Machine-learning estimates for possibly hypothetical materials (not first-principles results)

With ML-DFT-r2SCAN, we obtain for Pd2Cu9Ir (P4/mmm) a 44 component of the elastic stiffness tensor in Voigt notation of 92.8 GPa.
With ML-r2SCAN+rVV10, we obtain for Y3CuGeSe7 (P63) (at 300 K) a lattice thermal conductivity of a polycrystal with 100 nm grains of 0.95 W/m-K.